{"formula": "melt-quenched amorphous Se₄₀Cl₆₀", "xc": "ML-r²SCAN with HSE06's shift", "remark": "a learned potential made the glass; this method failed a lab check", "predicted Tauc band gap [eV]": 2.23}
{"formula": "PbZrO₃/KTaO₃ heterostructure, strained to SrHf₀.₇₅Sn₀.₂₅O₃ (001)", "xc": "an ML model of a dielectric-dependent hybrid with spin–orbit coupling", "remark": "this method failed a lab check", "valence band offset Ev(PbZrO₃) − Ev(KTaO₃) [eV]": 0.77}
{"formula": "Ta(110)/Bi₂Te₃ monolayer", "xc": "ML-r²SCAN+rVV10 with HSE06 band edges", "remark": "this method failed a lab check", "n-type SBH [eV]": -0.55}
{"formula": "a-ZrO₂ with an Au₃Zr metal gate, with 4.5 O/nm² at the interface", "xc": "ML-DFT (r2SCAN)", "remark": "a learned potential made the glass; this method failed a lab check", "gate electrode EWF [eV]": 4.41}
{"formula": "AlAgO₂", "sg": "I4̄2d, #122", "xc": "ML-r²SCANh", "low-frequency dielectric constant": 8.8}
{"formula": "Sr2Co(PO4)2", "sg": "C2/m", "xc": "ML-DFT (r2SCAN)", "electron effective mass [m_0]": 23.6}
{"formula": "LiSiIO₆", "sg": "P312, #149", "case": "(112̄0)-oriented surface", "xc": "ML-DFT (r2SCAN)", "E_vac − E_VBM [eV]": 7.95}
{"formula": "tetragonal CuInS₂(110) on top of sillenite Bi₁₂SiO₂₀(110)", "xc": "ML-r²SCAN+rVV10", "remark": "this method failed a lab check", "interfacial work of separation [J m⁻²]": 0.65}
{"formula": "HgBaS₂", "sg": "Pmn2₁, #31", "case": "T/K = 300", "xc": "ML-DFT (r2SCAN)", "isotopically pure κph [W m⁻¹ K⁻¹]": 0.85}
{"formula": "Cr", "sg": "Im3̄m, #229", "case": "dilute Ga impurity", "xc": "ML-DFT (r2SCAN)", "solution enthalpy referenced to the pure solute element [eV]": -0.15}
{"formula": "SnGaNb₆", "sg": "Amm2, #38", "case": "(010)-oriented surface", "xc": "ML-DFT (r2SCAN)", "energy of adsorption of CO (r²SCAN meta-GGA) [eV]": -2.89}
{"formula": "Si(110)–FeCo₂Si interface, with Zr segregation", "xc": "ML-r²SCAN with HSE06 band edges", "remark": "this method failed a lab check", "n-type SBH [eV]": 0.39}